Estimated by a model fitted to DFT

| Compound | Space group | System | Theory | Remark | Result |
|---|---|---|---|---|---|
| alpha-Al2O3 | R-3c | Na on the Al site next to Nb on the Al site | ML-estimated HSE06 | shallow levels aren't counted | thermodynamic +1/0 level above the valence band 0.75 eV |
| baddeleyite (ZrO2) | - | complex of substitutional Si on the O sublattice and a Ni atom at an interstitial site | estimated HSE06 | shallow levels aren't counted | transition level above valence band (+6/+4) 2.17 eV |
| rhombohedral LiTaO3 | - | Ga_int, q = +3 | ML-HSE06 | - | rate-limiting migration barrier 1.89 eV |
| bixbyite In2O3 | Ia-3 | one C atom in place of a host In atom adjacent to the Zr-on-In substitution | ML-estimated HSE06 | - | binding energy associated with C_In(+1) + Zr_In(+1) → C_In–Zr_In(+2) 0.18 eV |
| β-Si3N4 | - | one Nb atom in place of a host Si atom with a single Hf atom replacing Si as its nearest neighbour | ML-estimated HSE06 | - | charge-neutral pair binding energy 0.4 eV |
| h-BN | - | substitutional Hf on the B site paired with the N vacancy at nearest-neighbour distance | ML-predicted HSE06 | shallow levels aren't counted | thermodynamic charge transition level (-1/-2) from the valence band 5.51 eV |
| 3C-SiC | - | I substituting for C and one Cl atom in place of a host C atom side by side | surrogate HSE06 | - | binding energy (positive if they attract) (Cl_C(+1) + I_C(+1) + 2 e⁻ → Cl_C–I_C(0)) 0.15 eV |
| cuprite Cu2O | - | substitutional Y on the Cu sublattice paired with an O vacancy | estimated HSE06 | - | complex binding energy, Y_Cu(+1) + v_O(0) → Y_Cu–v_O(+1) 0.36 eV |
| zinc-blende AlAs | - | Li_Al–V_Al complex in charge state -5 | ML-estimated r2SCAN | - | diffusion barrier 1.65 eV |
| alpha-SnO | P4/nmm | 1NN complex of Na on the Sn sublattice with a single Re atom replacing Sn | estimated HSE06 | shallow levels aren't counted | +2/+1 level, VBM-referenced 0.39 eV |
| alpha-quartz SiO2 | - | Mg substituting for Si paired with a C interstitial | surrogate HSE06 | - | binding energy (positive if they attract) (between neutral defects) 5.39 eV |
| bulk 2H-WSe2 | - | I on the Se sublattice with Sr on the W sublattice as its nearest neighbour | ML-estimated HSE06 | - | binding energy (positive if they attract) (I_Se(+1) + Sr_W(-2) → I_Se–Sr_W(-1)) 1.04 eV |
| rhombohedral perovskite LaAlO3 | - | nearest-neighbor pair of germanium substituting for aluminum and chlorine replacing an oxygen atom | ML-predicted HSE06 | - | binding energy, neutral complex from neutral partners 0.38 eV |
| wurtzite ZnO | P63mc | complex of a C_O substitution and F replacing an O atom | surrogate HSE06 | - | fixed-charge binding energy for C_O(+2) + F_O(+1) → C_O–F_O(+3) -0.68 eV |
| zinc-blende ZnTe | - | Ta on Zn's site next to interstitial K | surrogate HSE06 | - | binding energy (positive if they attract) (Ta_Zn(-1) + K_i(+1) → Ta_Zn–K_i(0)) 0.55 eV |
| Y3Al5O12 | - | Ni in interstitial configuration [+1], garnet | estimated HSE06 | - | migration barrier 0.51 eV |
| GeO2 | - | interstitially diffusing La in charge state +3, rutile | estimated r2SCAN | - | kinetic barrier to long-range diffusion 1.83 eV |
| diamond | - | Si at a site normally held by C immediately neighbouring the Sn-on-C substitution | estimated HSE06 | - | charge-conserving binding energy for Si_C(0) + Sn_C(0) + h⁺ → Si_C–Sn_C(+1) -2 eV |
| Ga2O3 | C2/m | interstitial Ta diffusion, β-phase, charge +2 | estimated r2SCAN | - | long-range migration barrier 1.51 eV |
| zinc-blende GaAs | F-43m | first-neighbour pair formed by an interstitial N atom and a single In atom replacing Ga | ML-HSE06 | - | pair binding energy for a Fermi level at the valence band's top 0.1 eV |
| HfSiO4 | I41/amd | Nb_Hf-Ti_Hf complex | estimated HSE06 | - | defect-pair binding energy for Nb_Hf(0) + Ti_Hf(0) → Nb_Hf–Ti_Hf(0) 0.3 eV |
| InGaZnO4 | P2/m | nearest-neighbour pair of substitutional Si on the Ga site and the Cd_Ga substitutional defect, an ordered alloy | estimated HSE06 | shallow levels aren't counted | thermodynamic +1/0 level above the valence band 0.37 eV |
| wurtzite AlN | P63mc | substitutional Be on the Al site in the first coordination shell of one Sc atom in place of a host Al atom | ML-estimated HSE06 | - | binding energy of the pair in charge state -1 0.1 eV |
| rutile SnO2 | P42/mnm | Al on the Sn site paired with Mo replacing a Sn atom | ML-estimated HSE06 | - | pair binding energy at total charge +1 1.04 eV |